Note: every value here is a machine-learned estimate of the named method's result; none was calculated or measured. Some random noise has been added.

Estimated neutral binding energy (referenced to the two isolated neutral defects, positive if pairing is favoured) for Bi occupying one Ge site paired with an interstitial Nb atom at nearest-neighbour distance in rutile GeO2 (ML-predicted HSE06): 0.6 eV.
With exchange and correlation described by ML-predicted HSE06, the pair binding energy (energy of the isolated neutral defects minus that of the neutral pair) for the Hf_i defect in the first coordination shell of an extra Ni atom between lattice sites in InP is 0.93 eV.
The binding energy (energy released when two neutral defects form a neutral pair) obtained with ML-predicted HSE06 for the 1NN complex of the Cl interstitial with the Si-on-Se substitution in ZnSe is 2.2 eV.
The ML-predicted HSE06 data give the defect-pair binding energy (all species neutral, positive for attraction) for the nearest-neighbour configuration of a single Sn vacancy and one Bi atom in place of a host Sn atom in litharge-type SnO as 0.53 eV.
[ML-predicted HSE06] The pair binding strength (energy by which the neutral pair lies below its separate neutral constituents) for a defect pair in bixbyite In2O3 with one Ni atom in place of a host In atom next to P substituting for O is 1.4 eV.
The ML-predicted HSE06 prediction for the pair stabilization energy (energy saved by combining two neutral defects into a neutral complex) of N substituting for O and an extra F atom between lattice sites on neighbouring sites in HfSiO4 (I41/amd) is about 1.7 eV.
ML-predicted HSE06 predicts the defect binding energy (pair and separate parts all uncharged, positive means bound) for the Bi-on-Zn substitution directly beside a single Sc interstitial in ZnSe to be about 1.5 eV.
